Estimated by a model fitted to DFT

According to ML-estimated hybrid DFT (HSE06), the C-I pair (C(Hf)–I(O)) in baddeleyite-type HfO₂ (remark: shallow levels aren't counted) has a transition level above valence band (-1/-3) of 4.65 eV.